{"formula": "Bi", "sg": "C2/m", "case": "dilute Ba solute", "xc": "ML-r2SCAN+rVV10", "heat of solution from its element [eV]": -1.81}
{"formula": "copper", "sg": "No. 225", "case": "Ge as a dilute alloying solute", "xc": "ML-r2SCAN", "heat of solution from its element [eV]": 0.05}
{"formula": "Ta", "sg": "P63/mmc", "case": "dilute Pd solute", "xc": "ML-r2SCAN", "heat of solution from its element [eV]": -0.58}
{"formula": "V", "sg": "Im-3m", "case": "dilute Se solute", "xc": "ML-r2SCAN", "heat of solution from its element [eV]": -1.10}